Approximate values from a learned model for materials that may not exist

Compound; Space group; System; Method; Remark; Result
LiAlYS4; Imma; -; ML-r²SCAN; -; specific heat c_v at 298 K 0.63 J/(g K)
Co1 Cr3 O6; #206; -; ML-r2SCAN+U; -; net magnetic moment μ 0.00 μB/atom
Ga13 Li5 Nb4 Zn1; #125; -; ML-r²SCAN; -; mean interband ε″ (800–2500 nm) 31
Ca1 Mn4 Sn1; #12; -; ML-r²SCAN; -; ρλ figure of merit along the worst transport axis 54 ×10⁻¹⁶ Ω m²
Co1 Cr1 Na2 O4; #164; -; ML-r2SCAN with spin–orbit coupling; -; spin splitting Δ_CB 0 meV
Pd3Ga; P63/mmc; -; ML-r²SCAN; -; θ_Debye 265 K
Ca7 N2 P3; #65; -; ML-r²SCAN; -; Im(ε) at 633 nm 0
a-SrB (atomic ratio Sr:B = 13:87); -; -; ML-r²SCAN; a learned potential made the glass; mean bond distance 2.33 Å
a-AsS (atomic ratio As:S = 32:68); -; -; ML-r2SCAN+rVV10; a learned potential made the glass; mean bond distance 2.24 Å
Ca3 La4 O9; #146; -; ML-HSE; -; net magnetic moment μ 0.00 μB/atom
Cs2TcO2F4; C2/m; (001) surface, from the bulk band edges; ML-HSE; -; electron affinity 3.0 eV
Ga3 Sc1 Ta1 Zr2; #157; -; ML-r²SCAN; -; visible transmittance T_vis at a film thickness of 10 nm 25 %
Cd1 Cs2 F4; #139; -; ML-r2SCAN+rVV10 and r2SCAN; -; h⁺ polaron binding energy 278 meV
Ag4 Ga8 La1; #139; -; ML-r²SCAN; -; imaginary dielectric function ε_2 (interband only) at 3 eV 14
Ag3 Na6 O13 Ta3 Zn1; #44; -; ML-r2SCAN with spin–orbit coupling; -; valence-band spin-splitting energy 0.9 meV
Co3 Fe4 O24 Sb6; #2; -; ML-r2SCAN+U; -; separation between the lowest conduction band and the next one of the same spin 0.2 eV